Estimates only: a machine-learned model predicted what each named method would give, and no value below is a calculation or measurement. Some random noise has been added.

In this work, the interstitial-to-cluster binding energy for interstitial ruthenium attached to the vacancy-centred Se3V cluster in silicon (remark: all defects neutral) at the ML-estimated hybrid DFT (HSE06) level is about 1.38 eV.
With ML-estimated DFT (r2SCAN), the segregation energy for one vanadium atom in an interstitial position at the interface that Si (111) forms with HfN (remark: an idealized interface) is -1.03 eV.
Modelling the zinc interstitial at the Si (111) face beneath a layer of TiAl (remark: an idealized interface) with ML-estimated DFT (r2SCAN), one finds that the segregation energy (final minus initial energy as the dopant leaves the semiconductor interior for the best interface site) is -2.0 eV.
For a single nickel interstitial bound to the Ga4V complex in diamond-cubic Ge (Fd-3m), the neutral-interstitial binding energy expected from ML-estimated hybrid DFT (HSE06) is 2.2 eV.
This section concerns the Mo (110)-on-LaAlO3 (10-14) (rhombohedral perovskite type) interface carrying a sheet density of 8.6e14 carbon atoms per cm² (remark: not checked against measurements), whose work of separation (relaxed, with the impurity staying on whichever surface gives the lower energy) in ML-estimated DFT (r2SCAN) is 0.7 J m⁻².
Method: ML-estimated hybrid DFT (HSE06); property: E_b (neutral defects, energy released on pairing); structure: a pair made of Ga incorporated on the Ge sublattice and Sr incorporated on the Si sublattice in zinc blende SiGe (an ordered alloy); value: about 0.9 eV.
